Neural-network predictions for materials that may not exist (not calculations).

[an ML model of a dielectric-dependent hybrid+SOC] Ba0.5Sr0.5Hf0.25Ge0.75O3/PbTiO3, (001) orientation, at the in-plane lattice constant of NdScO3 (remark: this method failed a lab check): hole barrier from the first layer into the second = -1.14 eV